crystal & functional & remark & work of separation [J/m²] \\
\hline
tetragonal MoO₂(100) with an orthorhombic AgCd₂GaS₄(100) overlayer & ML-r²SCAN+rVV10 & this method failed a lab check & 0.61 \\